Surrogate-model predictions

formula & functional & remark & work of separation [J/m²] \\
\hline
orthorhombic Cr3C2(001) on a cubic ThGe(100) substrate & ML-estimated r2SCAN+rVV10 & - & 3.15 \\
hexagonal Mg(0001) on a hexagonal WC(10-10) substrate & ML-estimated r2SCAN+rVV10 & - & 2.73 \\
tetragonal TiAl(110) on an orthorhombic K2PtS2(001) substrate & ML-estimated r2SCAN+rVV10 & this method failed a lab check: work of separation & 0.31 \\
cubic Ca(100) on a cubic Cu(100) substrate & ML-estimated r2SCAN+rVV10 & - & 1.96 \\
TaN(10-11) [P-62m] on a cubic FeNi3(110) substrate & ML-estimated r2SCAN+rVV10 & - & 3.34 \\
cubic Mo(111) on a cubic CdTe(111)A substrate & ML-estimated r2SCAN+rVV10 & this method failed a lab check: work of separation & 2.15 \\
P63/mcm Hf5Si3(0001) on P63/mcm Hf5Al3N(0001) & ML-estimated r2SCAN+rVV10 & - & 4.9 \\
orthorhombic NbB(010) on an orthorhombic CaTi2O4(010) substrate & ML-estimated r2SCAN+rVV10 & - & 3.99 \\
orthorhombic Zr2Se(100) on a tetragonal La2O2Te(101) substrate & ML-estimated r2SCAN+rVV10 & this method failed a lab check: work of separation & 0.71 \\
tetragonal KAlF4(001) on a tetragonal Na4OI2(001) substrate & ML-estimated r2SCAN+rVV10 & - & 0.13 \\
Fm-3m ZrN(100) on Pnma Sr3SiO(010) & ML-estimated r2SCAN+rVV10 & this method failed a lab check: work of separation & 1.15 \\
hexagonal NbGe2(0001) on a cubic NdB6(111) substrate & ML-estimated r2SCAN+rVV10 & - & 2.2 \\